These notes report only estimates from a machine-learned model of what the named methods would give, not calculations or measurements. Some random noise has been added.

System: a defect pair of a H interstitial defect and a Zn interstitial defect (Hᵢ–Znᵢ) in 2H-WSe₂ (P6₃/mmc); functional: ML-HSE06; pairing energy (energy released on pairing) for neutral pair from neutral constituents: 0.9 eV.
Entry for an Y-vacancy complex (V_Si–Y_Si) in diamond cubic elemental silicon: ML-HSE06 binding energy (positive if they attract) (between neutral defects) = about 3.6 eV.
The ML-r²SCAN+rVV10 functional places the work of separation for Bi(0001) on Ti-terminated 211 MAX-structured Ti2AlN(0001) with 13.1 atoms of B per square nanometre trapped beneath the film (remark: this method has passed no lab check, and failed one on pairs that react) at about 1.2 J m-2.
What does ML-r²SCAN give for the interfacial dopant segregation energy of Bi on a host lattice site at the buried interface of YZn3-covered Si(110) (remark: an idealized interface)? -1.0 eV.
System: a nearest-neighbor V_As–Na_Ga pair in GaAs (gallium monoarsenide); functional: ML-HSE06; binding energy (positive if they attract) (between neutral defects): 2.8 eV.
What does ML-r²SCAN give for the segregation energy (energy change on moving the dopant from inside the semiconductor to its most stable interface site) of a single Ta interstitial in the interfacial region of VSi2/Ge(110) (remark: an idealized interface)? about -3.5 eV.
ML-HSE06 puts the binding energy (positive if they attract) (between neutral defects) for the Pd_Si–Alᵢ center in zinc-blende GeSi (an ordered alloy) at 2.60 eV.
The ML-HSE06 prediction for the association energy (neutral defects, positive means attraction) of a defect pair of S at the O position and Cu at the Ge position (SO–CuGe) in rutile germanium dioxide is 1.4 eV.
Using ML-HSE06, we find that the sequential binding energy (energy with which the preformed neutral cluster holds one further neutral interstitial) for the complex formed when one Mn atom in an interstitial position joins a vacant site bordered by one Ga in substitutional positions in diamond-cubic Ge is 3.3 eV.
ML-HSE06 neutral-interstitial binding energy for an extra Au atom between lattice sites bound to a dopant-vacancy complex of composition Sb2V in diamond-cubic Ge (Fd-3m): 3.35 eV.
Method: ML-r²SCAN+rVV10; property: interfacial work of separation; structure: an interface holding P at a coverage of 1/2 ML between NiAl(110) and rock salt-structured TiC(110) (remark: this method has passed no lab check, and failed one on pairs that react); value: about 1.56 J m-2.
Estimated complex binding energy (neutral defects, energy cost of separating the pair) for the complex formed by a S substitutional and the vanadium interstitial in diamond cubic Si (ML-HSE06): about 1.30 eV.
ML-HSE06 | the vacancy-centred AsAlV cluster in Ge | vacancy-dopant cluster binding energy (amount by which the neutral cluster lies below all its isolated neutral parts) | 2.4 eV
